Properties predicted by machine learning

## α-Ga2O3(0001) covered by VPt
ML-r2SCAN with HSE06 band edges results
remark: this method failed a lab check
φBn: 0.58 eV

## InP(001) covered by PtSb
ML-r2SCAN with HSE06 band edges results
remark: this method failed a lab check
φBn: 0.45 eV

## GaN(000-1) covered by MoPt2Si3
ML-r2SCAN with HSE06 band edges results
remark: this method failed a lab check
φBn: 0.65 eV

## GdSi on GaN(000-1)
ML-r2SCAN with HSE06 band edges results
remark: this method failed a lab check; 4f levels left out
φBn: 0.73 eV

## InAs(001) covered by YIr2
ML-r2SCAN with HSE06 band edges results
remark: this method failed a lab check
φBn: -0.57 eV

## diamond(001) covered by RhPb2
ML-r2SCAN with HSE06 band edges results
remark: this method failed a lab check
φBn: 4.39 eV

## InP(001) covered by SrGe
ML-r2SCAN with HSE06 band edges results
remark: this method failed a lab check
φBn: 0.06 eV

## β-Ga2O3(010) covered by ScRh3
ML-r2SCAN with HSE06 band edges results
remark: this method failed a lab check
φBn: 0.25 eV

## CdS(0001) covered by Pd3Sn
ML-r2SCAN with HSE06 band edges results
remark: this method failed a lab check
φBn: 0.42 eV

## Ge(001) covered by IrSn2
ML-r2SCAN with HSE06 band edges results
remark: this method failed a lab check
φBn: 0.69 eV

## BeCu on 6H-SiC(000-1)
ML-r2SCAN with HSE06 band edges results
remark: this method failed a lab check
φBn: 1.75 eV

## AlGaN2(000-1) covered by MnAs
ML-r2SCAN with HSE06 band edges results
remark: this method failed a lab check
φBn: 1.99 eV

## CdZnTe2(110) covered by RhGa
ML-r2SCAN with HSE06 band edges results
remark: this method failed a lab check
φBn: 0.61 eV

## 3C-SiC(001) covered by ScIr
ML-r2SCAN with HSE06 band edges results
remark: this method failed a lab check
φBn: 0.39 eV

## β-Ga2O3(001) covered by Zr2Ag
ML-r2SCAN with HSE06 band edges results
remark: this method failed a lab check
φBn: -0.08 eV

## GaN(10-10) covered by ScNiSi
ML-r2SCAN with HSE06 band edges results
remark: this method failed a lab check
φBn: 1.01 eV

## β-Ga2O3(-201) covered by ZrIr3
ML-r2SCAN with HSE06 band edges results
remark: this method failed a lab check
φBn: 0.13 eV

## AlGaN2(10-10) covered by Er3Si5
ML-r2SCAN with HSE06 band edges results
remark: this method failed a lab check; 4f levels left out
φBn: 1.55 eV

## AlN(000-1) covered by C49-TiSi2
ML-r2SCAN with HSE06 band edges results
remark: this method failed a lab check
φBn: 2.27 eV

## Si(111) covered by TiC, with Er segregated at the interface
ML-r2SCAN with HSE06 band edges results
remark: this method failed a lab check; 4f levels left out
φBn: 0.25 eV

## GaN(10-10) covered by Mg2Y
ML-r2SCAN with HSE06 band edges results
remark: this method failed a lab check
φBn: 0.83 eV

## Si(111) covered by ScZn
ML-r2SCAN with HSE06 band edges results
remark: this method failed a lab check
φBn: 0.18 eV

## PtZn on Si(001)
ML-r2SCAN with HSE06 band edges results
remark: this method failed a lab check
φBn: 0.61 eV

## LaZn on β-Ga2O3(-201)
ML-r2SCAN with HSE06 band edges results
remark: this method failed a lab check
φBn: -0.29 eV